Estimated by a model fitted to DFT

When the Ta_Mo-Ta_Mo associate in 2H-molybdenum(IV) sulfide (P6₃/mmc) is calculated with estimated HSE06 hybrid DFT (remark: shallow levels aren't counted), the E_CBM - E(−1/−2) is 1.08 eV.

We ran ML-estimated r2SCAN meta-GGA on diffusion of Ti-site Re via Ti vacancies in rutile titania (P4₂/mnm) (charge state -1) and found that its migration barrier is 2.69 eV.

We ran ML-estimated HSE06 hybrid DFT on the Coᵢ-Al_In associate in bixbyite indium sesquioxide (remark: shallow levels aren't counted) and found that its E_CBM - E(+2/+1) is 0.54 eV.

When Nb on Mg's site next to interstitial Cu in MgO (Fm-3m) is calculated with ML-predicted HSE06 hybrid DFT, the complex binding energy (energy released on pairing) for Nb_Mg⁰ + Cuᵢ⁻¹ + e⁻ ⇌ (Nb_Mg–Cuᵢ)⁻² is 1.16 eV.

When Pdᵢ migration in zinc-blende gallium(III) arsenide (F4̄3m) (charge state +1) is calculated with surrogate HSE06 hybrid DFT, the migration barrier is 0.28 eV.

When interstitial Cu next to interstitial Cu in rutile GeO2 (P42/mnm) is calculated with estimated HSE06 hybrid DFT, the complex binding energy (energy released on pairing) for neutral defects is 1.11 eV.

We ran ML-HSE06 hybrid DFT on the Feᵢ-Y_Hf associate in monoclinic hafnium dioxide (P2₁/c) and found that its complex binding energy (energy released on pairing) for EF at the CBM is -0.12 eV.

When Crᵢ migration in zinc-blende indium(III) phosphide (F4̄3m) (charge state +2) is calculated with surrogate r2SCAN meta-GGA, the migration barrier is 1.01 eV.

We ran surrogate HSE06 hybrid DFT on the Zn_Sr-Ag_Sr associate in antiferrodistortive strontium titanium oxide (remark: shallow levels aren't counted) and found that its E(+2/+1) - E_VBM is 0.4 eV.

When the Oᵢ-Fe_Al associate in w-aluminium nitride is calculated with ML-predicted HSE06 hybrid DFT, the complex binding energy (energy released on pairing) for Fe_Al⁰ + Oᵢ⁰ ⇌ (Fe_Al–Oᵢ)⁰ is 0.3 eV.

We ran estimated HSE06 hybrid DFT on the Sb_La-S_O associate in hexagonal lanthanum(III) oxide (P3̄m1) and found that its complex binding energy (energy released on pairing) for S_O⁰ + Sb_La⁻² ⇌ (S_O–Sb_La)⁻² is 1.02 eV.

When the Ga_O-Cl_O associate in α-aluminium oxide is calculated with ML-estimated HSE06 hybrid DFT, the complex binding energy (energy released on pairing) for neutral defects is 5.02 eV.